Machine-learning estimates, not calculations

1. α-Al2O3, Ge occupying one Al site and Si at a site normally held by O side by side: surrogate HSE06 energy gain upon Ge_Al(+1) + Si_O(+6) → Ge_Al–Si_O(+7) -2.48 eV
2. C (Fd-3m), nearest-neighbour configuration of the Ni interstitial and O at an interstitial site: ML-estimated HSE06 fixed-charge binding energy (q = 0) 1.63 eV
3. rutile GeO2 (P42/mnm), As_O-W_Ge pair: ML-predicted HSE06 reaction energy gain for As_O(-1) + W_Ge(+1) → As_O–W_Ge(0) 1.04 eV
4. rutile SnO2, Hf_Sn-Na_Sn complex: surrogate HSE06 binding energy associated with Hf_Sn(0) + Na_Sn(+1) → Hf_Sn–Na_Sn(+1) 0.74 eV
5. hexagonal La2O3, nearest-neighbour pair of a single Nb atom replacing La and the Li-on-La substitution: surrogate HSE06 binding energy (positive if they attract) (between neutral defects) 5.82 eV
6. wurtzite GaN (P63mc), interstitial Be in the first coordination shell of one Si atom in place of a host N atom: ML-HSE06 charge-conserving binding energy for Si_N(-1) + Be_i(+2) → Si_N–Be_i(+1) 1.49 eV
7. monoclinic HfO2 (P21/c), Nb_Hf-Ni_i complex: ML-estimated HSE06 binding energy (positive if they attract) (Nb_Hf(+1) + Ni_i(0) → Nb_Hf–Ni_i(+1)) 0.35 eV
8. zinc-blende AlAs, Ga_As-Zr_Al complex: ML-estimated HSE06 fixed-charge binding energy for Ga_As(-2) + Zr_Al(+1) → Ga_As–Zr_Al(-1) 1.23 eV
9. diamond-cubic Ge (Fd-3m), interstitial H atom directly beside Mn at an interstitial site: surrogate HSE06 complex binding energy, H_i(-1) + Mn_i(+1) → H_i–Mn_i(0) 1.63 eV
10. cubic Sc2O3 (Ia-3), Al substituting for Sc as a nearest neighbour of the O monovacancy: ML-predicted HSE06 binding energy (positive if they attract) (Al_Sc(0) + v_O(-1) → Al_Sc–v_O(-1)) 0.12 eV
11. wurtzite BeO, F_i-Na_i complex: ML-estimated HSE06 binding energy (Fermi level at mid-gap) 1.17 eV
12. rhombohedral LaAlO3, one Co atom in an interstitial position immediately neighbouring one Hf atom in place of a host Al atom: ML-HSE06 binding energy of the complex formed via Hf_Al(+1) + Co_i(+2) → Hf_Al–Co_i(+3) -0.24 eV
13. zincite (ZnO), Mg on Zn's site next to interstitial Ni: surrogate HSE06 binding energy (attraction positive) for Mg_Zn(0) + Ni_i(+2) → Mg_Zn–Ni_i(+2) -0.02 eV
14. ZrSiO4 (I41/amd), 1NN complex of Mn at an interstitial site with P on the Si sublattice: surrogate HSE06 binding energy for E_F pinned at the valence band's top -1.3 eV
15. 4H-SiC, Au on the C sublattice and an interstitial O atom side by side: ML-estimated HSE06 fixed-charge binding energy for Au_C(+1) + O_i(+1) → Au_C–O_i(+2) 1.12 eV
16. InGaZnO4 (P2/m), nearest-neighbor pair of interstitial chromium and a Fe_In substitution, an ordered alloy: ML-estimated HSE06 stabilization energy of the pair in Fe_In(0) + Cr_i(+1) → Fe_In–Cr_i(+1) 0.98 eV